ML-DFT-HSE06 predicts that AgNbO3 (Cmcm) has an ε_inf of 6.11.
ML-DFT-r2SCAN predicts that tetragonal CuPd2BTe4 (I-4) has a shear modulus of 20.0 GPa.
ML-r²SCAN+rVV10 predicts that amorphous Ti0.5Si0.46Sr0.04O1.96 (remark: a learned potential made the glass) has an E-modulus of 77 GPa.
ML-DFT-r2SCAN gives rhombohedral Cs4CdF6 (R-3c) a CBM effective mass of 0.51 m_e.
ML-DFT-r2SCAN predicts that an amorphous SiO2–HfO2 dielectric stack incorporating a layer of Tb–B–O with cation fractions of 75% Tb and 25% B (remark: a learned potential made the glass; this method failed a lab check; the HfO2 is largely crystalline) has a ΔV_th of -0.330 V.
ML-r²SCAN+rVV10 predicts that rhombohedral lanthanum tungsten nitride (LaWN3) (R3c) has an average lattice thermal conductivity κ_L at 300 K without isotope scattering (Boltzmann transport equation, r2SCAN) of 8.1 W/mK.
ML-r²SCAN+rVV10 predicts that Mg (0001) on top of O-terminated PtCoO2 (0001) (remark: this method failed a lab check) has a reversible work per unit area to separate the interface into two free surfaces of 4.18 J/m².
ML-r²SCAN+rVV10 gives rhombohedral Li2Pd2In (R-3m) a shear modulus of 24.7 GPa.
an ML model of a dielectric-dependent hybrid+SOC gives the LaScO3–PbZr0.75Ti0.25O3 heterointerface (substrate: BiAl0.25Sc0.75O3(001)) (remark: this method failed a lab check) a VBO (first layer − the second layer) of -0.92 eV.
ML-DFT-r2SCAN gives the hexagonal LaCe3Ge12Rh4(11-22) surface (P63mc) a surface energy of 1.11 J/m².
ML-DFT-r2SCAN gives monoclinic Ca2PtSnO6 (P21/c) a ΔH_f of -2.11 eV atom⁻¹.
ML-DFT-r2SCAN predicts that an amorphous SiO2–HfO2 dielectric stack incorporating a layer of Nb–P–O with cation fractions of 50% Nb and 50% P (remark: a learned potential made the glass; this method failed a lab check; the HfO2 is largely crystalline) has a ΔV_th of -0.383 V.
ML-r²SCAN+rVV10 gives amorphous Sr51Ta49 oxide (remark: a learned potential made the glass) an E-modulus of 66 GPa.
ML-r²SCAN+rVV10 gives NiMnSb (111) [F-43m] on top of CuAlS2 (101) [I-42d] (remark: this method failed a lab check) a work per unit area to separate the interface into two free surfaces of 1.51 J/m².
ML-r²SCAN+rVV10 gives amorphous In0.67Sn0.29Si0.04O1.665 (remark: a learned potential made the glass) a density of 6.64 g/cc.
ML-DFT-r2SCAN gives tetragonal YLuCu2Ir2 (P-4m2) an intrinsic resistivity at 300 K of 19.4 μΩ·cm.
ML-RPBE predicts that the hexagonal Co3GaGe2(0001) surface (P6/mmm) has a H adsorption energy (RPBE) of -0.53 eV.
ML-r²SCAN+rVV10 with HSE06 band edges gives monolayer phosphorene on Ir(100) (remark: this method failed a lab check) an n-type barrier height of 0.28 eV.
ML-DFT-r2SCAN gives hexagonal GdNiZn (P-62m) a plasma frequency of 3.38 eV.
ML-DFT-r2SCAN gives orthorhombic Sr2LuGaSe5 (Cmc21) a CBM effective mass of 0.267 m_e.
an ML model of a dielectric-dependent hybrid+SOC predicts that the β-(In0.25Ga0.75)2O3–β-AlIn0.25Ga0.75O3 heterointerface (substrate: β-Al0.75Ga1.25O3(−201)) (remark: this method failed a lab check) has a CBO (second layer − the first layer) of 0.85 eV.
ML-DFT-r2SCAN predicts that an OsB2 contact to 3C-SiC (110) has an areal energy density of the interface of 2.53 J/m².
ML-r²SCAN+rVV10 with HSE06 band edges gives Al2O3 (0001) [R-3c] contacted by NdMg2 (110) [Fd-3m], fit 2 (remark: this method failed a lab check; 4f levels left out) an n-type barrier height of 3.38 eV.
ML-r²SCAN and PBEsol+U predicts that orthorhombic MnScAlO4 (Imma) has a static dielectric constant of 13.5.
ML-DFT-r2SCAN predicts that monoclinic La3YCo (C2/m) has a bulk modulus K of 29.4 GPa.
ML-r²SCAN with HSE06 band edges predicts that interstitial Cr in Ce3CrN6 (Cc) (remark: further charges may be stable) has a (+1/0) charge transition level above the VBM of 1.93 eV.
ML-DFT-r2SCAN predicts that WRe4OsBi3 (P-6m2) has a bulk modulus K of 88 GPa.
ML-DFT-r2SCAN predicts that monoclinic Mg6Ti2Mn3Sb8MoN4 (C2) has a shear modulus of 33.3 GPa.
ML-DFT-r2SCAN gives amorphous Ga18Zr48Se34 (remark: a learned potential made the glass) a static dielectric constant ε_0 of 18.6.
ML-DFT-r2SCAN predicts that trigonal Ta3In2P3O18 (P31c) has a shear modulus of 48.8 GPa.
ML-r²SCAN with HSE06 band edges predicts that MoB on ZnO(10-10) (remark: this method failed a lab check) has an n-type barrier height of -0.02 eV.
ML-DFT-r2SCAN predicts that MnRh (P-6m2) has a bulk modulus K of 170 GPa.